Machine-learning estimates, not calculations

| Crystal | Functional | Remark | Result |
|---|---|---|---|
| cerium(001)–lanthanum aluminate (10−10) interface | ML-r2SCAN+rVV10 | this method failed a lab check: a work of adhesion's change between two substrates | ideal work of separation (W_sep) 1.55 J/m^2 |
| iron platinum (100) [P4/mmm] grown on Ca3AsN(100) [Pnma] | ML-r2SCAN+rVV10 | this method failed a lab check: work of separation | separation work 2.27 J/m^2 |
| tantalum arsenide (001) [I41md] grown on scandium vanadate (101) [I41/amd] | ML-r2SCAN+rVV10 | this method failed a lab check: work of separation | separation work 2.15 J/m^2 |
| CoSn(20-21) [P6/mmm] grown on Mo3Te4(10-11) [R-3] | ML-r2SCAN+rVV10 | - | separation work 1.15 J/m^2 |
| Nb2AlC(0001) [P63/mmc] grown on LiPd(0001) [P-6m2] | ML-r2SCAN+rVV10 | - | separation work 4.35 J/m^2 |
| chrome carbide (001) [Pnma] grown on silver copper sulfide (110) [Cmcm] | ML-r2SCAN+rVV10 | this method failed a lab check: work of separation | separation work 2.29 J/m^2 |
| ZrW2(110) [Fd-3m] grown on gold(100) [Fm-3m] | ML-r2SCAN+rVV10 | - | separation work 4.23 J/m^2 |
| BaPdS2(010) [Cmcm] grown on beryllium selenide (110) [F-43m] | ML-r2SCAN+rVV10 | - | separation work 0.35 J/m^2 |
| dinickel silicide (001) [Pnma] grown on TiIr3(100) [Pm-3m] | ML-r2SCAN+rVV10 | - | separation work 4.91 J/m^2 |
| I4/mmm Gd2BiO2(001) on R-3m LaCuO2(01-12) | ML-r2SCAN+rVV10 | this method failed a lab check: work of separation | separation work 1.6 J/m^2 |
| tantalum nitride (11-20) [P-62m] grown on zirconium monosilicide (001) [Cmcm] | ML-r2SCAN+rVV10 | - | separation work 2.69 J/m^2 |
| lead iodide (0001) [P63mc] grown on barium hydride (001) [Pnma] | ML-r2SCAN+rVV10 | - | separation work 0.23 J/m^2 |